| formula | symmetry | system | theory | remark | result |
|---|---|---|---|---|---|
| AgAl5S8 | No. 81 | - | ML-r2SCAN+rVV10, quasi-harmonic to first order | - | mean linear thermal expansion at 300 K by r2SCAN 6.8 10⁻⁶/K |
| TiRe2SiO11 | No. 225 | titanium vacancy (V_Ti), in the growth that favours it most | ML-r2SCAN with HSE06 band edges | further charges may be stable | formation energy with Fermi level in mid gap 6.52 eV |
| K3YSb2Se6 | C2/m | - | ML-r2SCAN+rVV10 | - | predicted band gap 1.74 eV |
| chalcopyrite BeGeP2 | - | antimony at the germanium position (Sb_Ge), in the growth that favours it most | ML-r2SCAN with HSE06 band edges | further charges may be stable | formation energy with Fermi level in mid gap 1.13 eV |
| zinc-blende ZnO | - | indium at the zinc position (In_Zn), in the growth that favours it most | ML-r2SCAN with HSE06 band edges | further charges may be stable | formation energy with Fermi level in mid gap -0.57 eV |
| C19H18N2 | P-1 | - | ML-r2SCAN+rVV10 | - | shear modulus 4.88 GPa |
| Ca2SnO2Se2 | No. 12 | - | ML-r2SCAN | - | static dielectric constant 18.8 |
| AuO | No. 14 | antisite oxygen on the gold sublattice (O_Au) | ML-r2SCAN with HSE06 band edges | further charges may be stable | transition level above valence band (0/-1) 0.85 eV |
| Ag | Fm-3m | dilute Cu solute | ML-r2SCAN | - | heat of solution from its element 0.42 eV |
| a-Zn0.4Sn0.35Ga0.14In0.11O1.48 | - | - | ML-r2SCAN | a learned potential made the glass | static dielectric constant 14.4 |
| C3H5FO3 | No. 14 | - | ML-r2SCAN+rVV10 | - | mean electron effective mass 4.0 electron masses |
| Y2VCuPd12 | No. 150 | - | ML-r2SCAN, from the Fermi surface | - | mean plasma frequency 3.04 eV |
| Mn3GeO8 | No. 26 | - | ML-r2SCAN+U | - | formation energy -1.81 eV per atom |
| Na2ZrSi3O9 | No. 176 | aluminum at the silicon position (Al_Si), in the growth that favours it most | ML-r2SCAN with HSE06 band edges | further charges may be stable | formation energy with Fermi level in mid gap 0.42 eV |
| In0.25Ga0.75N/Al0.4375Ga0.5625N on AlN(0001) | - | - | ML-HSE06+SOC | this method failed a lab check | electron barrier from the first layer into the second 1.26 eV |
| a-ZrO2–crystalline MoTi interface, with 4.5 O/nm² at the interface | - | - | ML-r2SCAN | a learned potential made the glass | unrelaxed work of separation 3.79 J/m² |
| SrTh3 | No. 194 | - | ML-PBEsol | - | bulk modulus 37.4 GPa |
| B6PbS2O13 | No. 15 | (100) slab | ML-r2SCAN | - | ionization potential 6.79 eV |
| Li2AgTaTe4 | P-42m | Te vacancy, in the growth that favours it most | ML-r2SCAN with HSE06 band edges | further charges may be stable | formation energy with Fermi level in mid gap 2.88 eV |
| WB(001) on top of PbZrO3(001) | - | - | ML-r2SCAN+rVV10 | this method failed a lab check | work of separation 1.90 J/m² |
| NaTlIn2Se4 | R-3m | - | ML-HSE06 | - | predicted band gap 0.95 eV |
| Tl2Ag2HgZn3As4Se12 | No. 5 | (10-1) slab | ML-r2SCAN | - | surface energy 0.27 J/m² |
| Bi2MoO5 | No. 65 | (Mo_Bi + Bi_Mo) defect complex, charge: 0 | ML-r2SCAN | - | energy to exchange two nearby atoms 1.62 eV |
| AlGaAs (Al fraction 0.125)/In0.375Al0.5625Ga0.0625As0.125P0.875 heterojunction on a (001) In0.25Ga0.75As substrate | - | - | ML-HSE06+SOC | this method failed a lab check | hole barrier from the first layer into the second 0.59 eV |